At the ML-RPBE level, a (1 0 0)-oriented B2Zr3 surface in P4/mbm shows a ΔE_ads(OH) at the RPBE level of -2.19 eV.
According to ML-r²SCAN and r²SCAN+rVV10, BaGa2S6Si in P1 has a clamped-ion dielectric permittivity ε(∞) of 5.16.
At the ML-HSE level, Cl vacancy in LiGaCl4 in P-42c (remark: further charges may be stable) shows an acceptor level (0/−) above Ev of 3.96 eV.
At the ML-r²SCAN, quasi-harmonic to first order level, Bi4C4Lu9Y3 in P-31m shows a r2SCAN-calculated average linear thermal expansivity at T = 300 K of 9.5 ppm/°C.
At the ML-r²SCAN level, a dilute Si solute in Sr in Fm-3m shows an impurity solution energy relative to its pure element of -0.21 eV.
According to ML-r²SCAN+rVV10, Bi3S4 in I212121 has a predicted band-gap energy of 0.00 eV.
According to ML-r²SCAN on a learned potential's paths, Na migration by the vacancy mechanism in Na2SnS3 in Cmc21 (charge: 2, path: the easiest) has a diffusion barrier of 0.34 eV.
According to ML-r²SCAN+rVV10, Cd2AsI in P-4m2 has a modulus of rigidity (G) of 10.4 GPa.
At the ML-r²SCAN on a learned potential's paths level, interstitial Al diffusion in Al3Pt2 in P-3m1 (path: the easiest) shows a diffusion barrier of 0.68 eV.
According to ML-r²SCAN, cadmium in palladium at 600 K has a grain-boundary segregation free energy ΔG_seg of -0.15 eV.
At the ML-HSE06 + SOC level, the junction between In0.375Ga0.625As0.375Sb0.625 and InP0.875As0.125 grown on GaSb(001) (remark: this method failed a lab check) shows a conduction-band offset (InAs0.125P0.875 minus In0.375Ga0.625As0.375Sb0.625) of -0.03 eV.
According to ML-r²SCAN+rVV10, a Fm-3m Na2O(111)/Fm-3m SnTe(100) junction (remark: this method failed a lab check) has an ideal work of separation (W_sep) of 0.37 J/m2.
According to ML-r²SCAN with HSE06 band edges, Ge(100) covered by HfNi2Si2 (remark: this method failed a lab check) has a Schottky barrier to the conduction band of 0.61 eV.
According to ML-r²SCAN, LuHfCuAl3 in R3m has a formation enthalpy of -0.49 eV per atom.
At the ML-r²SCAN+rVV10 level, non-crystalline Si6As3Se76Te15 (remark: a learned potential made the glass) shows a modulus of elasticity of 13.4 GPa.
At the ML-r²SCAN with HSE06 band edges level, 4H-SiC(0001) covered by Nb3Ga2 (remark: this method failed a lab check) shows a Schottky barrier to the conduction band of 1.10 eV.
At the ML-r²SCAN level, InP(100) covered by LaPt5 shows an interfacial energy γ of 0.10 J/m2.
At the ML-r²SCAN+rVV10 level, AuSnTe in P63/mmc shows a B0 of 69 GPa.
At the ML-r²SCAN+rVV10 level, an Os(0001) coating on TaC(110) (rock salt structure) (remark: this method failed a lab check) shows a separation work of 5.26 J/m2.
At the ML-r²SCAN level, O5Ta2 in Pmmn shows a Tr(κL)/3 of the isotopically pure material at 300 K (BTE, r2SCAN functional) of 10.5 W/m-K.
At the ML-HSE06 + SOC level, the junction between Al0.5Ga0.5As0.25Sb0.75 and Ga0.8125Al0.1875Sb grown on InP(110) (remark: this method failed a lab check) shows a valence-band offset (Al0.5Ga0.5As0.25Sb0.75 minus Al0.1875Ga0.8125Sb) of -0.36 eV.
According to ML-r²SCAN with HSE06 band edges, Si(111) covered by Zr3In, with Pt segregation (remark: this method failed a lab check) has a Schottky barrier to the conduction band of 0.34 eV.
According to ML-r²SCAN, Cd3WN4 in Pmn21 has a clamped-ion dielectric permittivity ε(∞) of 6.62.
According to ML-r²SCAN, from the Fermi surface, CN3Ta2 in P-6m2 has an average plasma frequency of 3.80 eV.